A fitted model's guesses for real and hypothetical materials:

1L zirconium disulfide on a cobalt(0001) electrode
functional: ML-r2SCAN+rVV10
unrelaxed work of separation: 1.44 J/m²

CoRhSi2 (P21/m, no. 11), (100) surface plane
functional: ML-RPBE
adsorption energy of H by RPBE: -0.24 eV

Na14P2O3N6 (P-3, no. 147)
functional: ML-r²SCAN
electron effective mass: 0.41 m_e

a-Hf–Al–Si–O–N (25.3 at.% Hf, 7.9 at.% Al, 4.5 at.% Si, 43.6 at.% O and 18.7 at.% N)
functional: ML-r2SCAN+rVV10
remark: a learned potential made the glass
density: 7.97 g/cm³

Zr2BeB3 (P6/mmm)
functional: ML-r²SCAN
formation energy: -0.87 eV/atom

InLaN2 (Pna21)
functional: ML-HSEsol
formation energy: -0.69 eV/atom

amorphous P13Si6Te49Se32
functional: ML-HSE
remark: a learned potential made the glass
predicted gap without tail states: 1.51 eV

yttrium(0001) coating on Ti-terminated aluminium diboride-type titanium diboride (0001)
functional: ML-r2SCAN+rVV10
remark: this method failed a lab check
work of separation: 3.21 J/m²

ZnGe8S (Imm2, no. 44), neutral vacancy on the sulfur sublattice (VS), S-rich
functional: ML-r²SCAN
formation energy: 3.17 eV

strontium oxide (100)/calcium hydride iodide (001) interface
functional: ML-r2SCAN+rVV10
remark: this method failed a lab check
work of separation: 0.26 J/m²

Al0.375Ga0.625As0.75P0.25/zinc selenide interface, (001) orientation, at the in-plane lattice constant of GaAs
functional: ML-HSE06 with spin–orbit coupling
remark: this method failed a lab check
electron barrier from the first layer into the second: -0.28 eV

ditungsten carbide (010)/cubic lanthanum aluminate (110) interface
functional: ML-r2SCAN+rVV10
remark: this method failed a lab check
work of separation: 2.43 J/m²

RhBi4Se (C2/c, no. 15)
functional: ML-r2SCAN+rVV10
predicted band gap: 0.00 eV

a-La–Si–Mg–O (18.3 at.% La, 16.1 at.% Si, 3 at.% Mg and 62.6 at.% O)
functional: ML-HSE
remark: a learned potential made the glass
predicted gap with tail states: 5.62 eV

CuMgO2 (R-3m), (01-12) surface
functional: ML-r2SCAN+U
ionization potential: 5.34 eV

Hf3InN2 (P63/mmc, no. 194), (10-10) surface plane
functional: ML-r²SCAN
adsorption energy of S by r2SCAN: -2.69 eV

a-Hf–Al–O–N (33.2 at.% Hf, 4.1 at.% Al, 42.6 at.% O and 20 at.% N)
functional: ML-r2SCAN with HSE06's shift
remark: a learned potential made the glass; this method failed a lab check
predicted Tauc gap: 3.66 eV

amorphous SiO2/HfO2 gate stack with BiO_x dipole layer
functional: ML-r²SCAN
remark: a learned potential made the glass; this method failed a lab check; the HfO2 is largely crystalline
threshold shift: -0.719 V

ZrPd3 (P63/mmc, no. 194), (0001) surface plane
functional: ML-RPBE
adsorption energy of N by RPBE: 0.58 eV

BaNiO2 (Cmcm, no. 63), yttrium-on-barium substitution (YBa)
functional: ML-HSE
remark: further charges may be stable
transition level above valence band (+1/0): 1.73 eV

Ta6Nb4O7 (P4/mmm)
functional: ML-r²SCAN
mean linear thermal expansion at 300 K: 5.7 ppm/K

Mg3CoO6 (R-3, no. 148), (0001) surface plane, from the bulk band edges
functional: ML-r²SCAN
ionization potential: 7.00 eV

a-Ge–Mg–O–N (36 at.% Ge, 1.1 at.% Mg, 42.1 at.% O and 20.7 at.% N)
functional: ML-HSE
remark: a learned potential made the glass
predicted gap with tail states: 3.39 eV

RhPSe (Pca21)
functional: ML-r²SCAN
electronic permittivity: 17.2

In0.625Ga0.375As0.875Sb0.125/aluminum antimonide interface, (001) orientation, at the in-plane lattice constant of In0.0625Al0.9375Sb
functional: ML-HSE06 with spin–orbit coupling
remark: this method failed a lab check
hole barrier from the first layer into the second: 0.13 eV

KLuS2 (R-3m), (10-11) surface
functional: ML-r2SCAN+rVV10
surface energy: 0.77 J/m2

SrMn(CO3)2 (R-3c, no. 167)
functional: ML-r2SCAN+U
hole mass: 5.1 m_e

Ga3CrO6 (P-4m2, no. 115)
functional: ML-r2SCAN+U
predicted band gap: 2.78 eV

Zr2Ge2SbTe (P4/nmm, no. 129)
functional: ML-r²SCAN
predicted band gap: 0.00 eV

calcium/a-Al2O3, with 4.5 interfacial O atoms per nm²
functional: ML-r²SCAN
remark: a learned potential made the glass; this method failed a lab check
effective work function: 3.17 eV

RbLaSiSe4 (Pnma, no. 62), neutral vacancy on the selenium sublattice (VSe), Se-rich
functional: ML-r2SCAN+rVV10
formation energy: 2.50 eV

BaV12S16 (Cm, no. 8)
functional: ML-HSE
electronic permittivity: 11.3